- (11-20) Ag2Cr2TiS6 surface (P-31m): ML-DFT-r2SCAN surface energy per unit area 0.56 J/m²
- Sr9As4S15 (R3m): ML-DFT-HSE06 predicted energy gap 2.86 eV
- Cu2ZrYO4 (P-3m1), Cu vacancy: ML-r2SCAN with HSE06 band edges (remark: further charges may be stable) (0/-) level relative to the valence band maximum 0.30 eV
- AgSmSe2 (I-42d): ML-HSE06+D3 low-frequency dielectric constant 12.6
- Al3Sc(111) on Si2N2O(010) (sinoite structure): ML-r2SCAN+rVV10 (remark: this method failed a lab check) work of separation W_sep 2.10 J/m²
- Cd7AlAsTe7 (Pmm2): ML-DFT-HSE06 predicted energy gap 1.42 eV
- amorphous Si31Se48S21: ML-r2SCAN+rVV10 (remark: a learned potential made the glass) formation energy E_f -0.43 eV per atom
- Ca2AlFe3MoO11 (P31m): ML-r2SCAN+U effective mass of electrons 7.4 m0
- (001) ThWSn2 surface (Pnma): an ML model of the study of adsorption in HSE06 (starting from r2SCAN+rVV10's structures) HSE06 adsorption energy of O -1.49 eV
- film of ScIr2 on CdS(10-10): ML-DFT-r2SCAN energy per unit interface area -0.01 J/m²
- Sr2Pt2Ge3O12 (I41/acd): ML-DFT-HSE06 predicted energy gap 3.36 eV
- YHoTa4Si4C10 (I4/m): ML-DFT-r2SCAN K_0 238 GPa